Estimated by a model fitted to DFT

* α-alumina, tin–yttrium defect pair (SnAl–YAl): ML-estimated HSE06 (remark: shallow levels aren't counted) (-/2-) level relative to the valence band maximum 8.04 eV
* 4H-silicon carbide, bismuth–titanium defect pair (BiSi–TiSi): ML-predicted HSE06 (remark: shallow levels aren't counted) (+/-) level relative to the valence band maximum 2.33 eV
* monoclinic zirconia, vacancy–vacancy defect pair (VO–VO): ML-estimated HSE06 (remark: shallow levels aren't counted) (0/-) level relative to the valence band maximum 4.79 eV
* monoclinic ordered Hf0.5Zr0.5O2 (space group Pc), barium–titanium defect pair (BaHf–TiHf), alloy with ordered site occupancy: surrogate HSE06 (remark: shallow levels aren't counted) (3-/4-) level relative to the valence band maximum 5.45 eV
* monoclinic hafnium oxide, boron–boron defect pair (BHf–BHf): surrogate HSE06 (remark: shallow levels aren't counted) (+/0) level relative to the valence band maximum 0.92 eV
* anatase TiO2 (space group I41/amd), Nb on Ti's site next to W on Ti's site: estimated HSE06 (remark: shallow levels aren't counted) (3+/2+) level relative to the valence band maximum 3.13 eV
* monoclinic gallium oxide, silver–lithium defect pair (AgGa–LiGa): ML-predicted HSE06 (remark: shallow levels aren't counted) (-/2-) level relative to the valence band maximum 2.07 eV
* rutile germanium dioxide (space group P4_2/mnm), chlorine–lithium defect pair (ClO–LiGe): ML-predicted HSE06 (remark: shallow levels aren't counted) (0/-) level relative to the valence band maximum 1.2 eV
* cubic gallium antimonide, gallium–tungsten defect pair (GaSb–WGa): surrogate HSE06 (remark: shallow levels aren't counted) (0/-) level relative to the valence band maximum 0.12 eV
* 2H-tungsten diselenide (space group P6_3/mmc), fluorine–magnesium defect pair (FSe–MgW): ML-predicted HSE06 (remark: shallow levels aren't counted) (-/2-) level relative to the valence band maximum 0.91 eV
* zinc-blende gallium arsenide (space group F-43m), yttrium–manganese defect pair (Y_Ga–Mn_i): surrogate HSE06 (remark: shallow levels aren't counted) (2+/+) level relative to the valence band maximum 0.33 eV
* wurtzite gallium nitride, barium–hydrogen defect pair (Ba_Ga–H_i): surrogate HSE06 (remark: shallow levels aren't counted) (2+/+) level relative to the valence band maximum 0.08 eV
* wurtzite aluminum nitride, vacancy–nitrogen defect pair (V_Al–N_i): ML-HSE06 (remark: shallow levels aren't counted) (-/2-) level relative to the valence band maximum 2.98 eV
* cubic yttrium oxide, tungsten–nickel defect pair (W_Y–Ni_i): ML-HSE06 (remark: shallow levels aren't counted) (3+/2+) level relative to the valence band maximum 2.52 eV
* diamond cubic silicon (space group Fd-3m), bismuth–cobalt defect pair (Bi_Si–Co_i): ML-predicted HSE06 (remark: shallow levels aren't counted) (+/0) level relative to the valence band maximum 0.83 eV
* hexagonal boron nitride, fluorine–fluorine defect pair (FN–FN): ML-estimated HSE06 (remark: shallow levels aren't counted) (-/2-) level relative to the valence band maximum 5.3 eV
* rhombohedral lanthanum aluminate (space group R-3c), indium–rhenium defect pair (InLa–ReAl): estimated HSE06 (remark: shallow levels aren't counted) (0/-) level relative to the valence band maximum 4.62 eV
* CaF2 (space group Fm-3m), O on F's site next to Zr on Ca's site: ML-estimated HSE06 (remark: shallow levels aren't counted) (+/0) level relative to the valence band maximum 7.62 eV
* 2H-tungsten disulfide, hafnium–niobium defect pair (HfW–NbW): ML-estimated HSE06 (remark: shallow levels aren't counted) (-/2-) level relative to the valence band maximum 0.68 eV
* HfSiO4 (space group I41/amd), C on O's site next to interstitial Cu: estimated HSE06 (remark: shallow levels aren't counted) (5+/3+) level relative to the valence band maximum 1.88 eV
* rock-salt magnesium oxide, germanium–oxygen defect pair (GeMg–OMg): estimated HSE06 (remark: shallow levels aren't counted) (0/-) level relative to the valence band maximum 4.57 eV
* diamond (carbon), bismuth–silicon defect pair (BiC–SiC): ML-HSE06 (remark: shallow levels aren't counted) (0/-) level relative to the valence band maximum 3.56 eV
* β-Si3N4 (space group P63/m), Ge on Si's site next to interstitial K: estimated HSE06 (remark: shallow levels aren't counted) (+/-) level relative to the valence band maximum 3.79 eV
* monoclinic IGZO (space group P2/m), iodine–oxygen defect pair (I_O–O_i), alloy with ordered site occupancy: estimated HSE06 (remark: shallow levels aren't counted) (+/-) level relative to the valence band maximum 2.1 eV
* low quartz (silica), phosphorus–sodium defect pair (P_Si–Na_i): ML-HSE06 (remark: shallow levels aren't counted) (2+/0) level relative to the valence band maximum 4.39 eV